Estimated by a model fitted to DFT

1. Mg-terminated KMgF$_{3}$ (001) with a CuAu (101) overlayer: surrogate r2SCAN+rVV10 (remark: this method failed a lab check: a work of adhesion's change between two substrates) separation work 0.53 J m⁻²
2. P42/mnm RuO2(110) on Pnma TiB(001): surrogate r2SCAN+rVV10 ideal work of separation (W$_{sep}$) 6.44 J m⁻²
3. HfO$_{2}$ (110) [Fm$\bar{3}$m] covered by Zn (10$\bar{1}$0) [P6$_{3}$/mmc]: surrogate r2SCAN+rVV10 (remark: this method failed a lab check: work of separation) ideal work of separation (W$_{sep}$) 0.9 J m⁻²
4. Nb$_{3}$Au (100) [Pm$\bar{3}$n] covered by Nb$_{3}$Si (100) [P4$_{2}$/n]: surrogate r2SCAN+rVV10 ideal work of separation (W$_{sep}$) 4.83 J m⁻²
5. TiTc (110) [Pm$\bar{3}$m] covered by Co (10$\bar{1}$1) [P6$_{3}$/mmc]: surrogate r2SCAN+rVV10 ideal work of separation (W$_{sep}$) 4.88 J m⁻²
6. Ti$_{2}$N (111) with an Y (0001) overlayer: surrogate r2SCAN+rVV10 (remark: this method has passed no lab check, and failed one on pairs that react) separation work 2.53 J m⁻²
7. BaS$_{3}$ (100) [P$\bar{4}$2$_{1}$m] covered by Ba$_{2}$ZnN$_{2}$ (101) [I4/mmm]: surrogate r2SCAN+rVV10 ideal work of separation (W$_{sep}$) 0.7 J m⁻²
8. Pm-3m YMg(111) on P63/mmc Ru(10-11): surrogate r2SCAN+rVV10 ideal work of separation (W$_{sep}$) 3.64 J m⁻²
9. RbIO$_{3}$ (11$\bar{2}$0) [R3m] covered by AlSb (100) [F$\bar{4}$3m]: surrogate r2SCAN+rVV10 ideal work of separation (W$_{sep}$) 1.14 J m⁻²
10. La$_{4}$Ti$_{3}$O$_{12}$ (10$\bar{1}$4) [R$\bar{3}$] covered by Ni$_{3}$S$_{2}$ (10$\bar{1}$1) [R32]: surrogate r2SCAN+rVV10 (remark: this method failed a lab check: work of separation) ideal work of separation (W$_{sep}$) 0.78 J m⁻²
11. P63/mmc Ru(0001) on I41md NbAs(103): surrogate r2SCAN+rVV10 ideal work of separation (W$_{sep}$) 3.49 J m⁻²
12. P4/mbm Hf3Ge2(111) on C2/m Ni3Sn4(100): surrogate r2SCAN+rVV10 ideal work of separation (W$_{sep}$) 3.24 J m⁻²
13. In (101) [I4/mmm] covered by YPd$_{3}$ (100) [Pm$\bar{3}$m]: surrogate r2SCAN+rVV10 ideal work of separation (W$_{sep}$) 2.98 J m⁻²
14. RuTe$_{2}$ (100) [Pa$\bar{3}$] covered by Fe (110) [Im$\bar{3}$m]: surrogate r2SCAN+rVV10 (remark: this method failed a lab check: work of separation) ideal work of separation (W$_{sep}$) 2.02 J m⁻²
15. Fm-3m Cu(100) on P-1 Te3SeO8(001): surrogate r2SCAN+rVV10 (remark: this method failed a lab check: work of separation) ideal work of separation (W$_{sep}$) 0.66 J m⁻²
16. ZnO (11$\bar{2}$0) [P6$_{3}$mc] covered by Sr$_{2}$Sn (100) [Pnma]: surrogate r2SCAN+rVV10 ideal work of separation (W$_{sep}$) 1.51 J m⁻²